lanthanum monotelluride on silicon(001), with Y segregated at the interface was studied in ML-r2SCAN with HSE06 band edges (remark: this method failed a lab check), where its electron barrier equals 0.33 eV.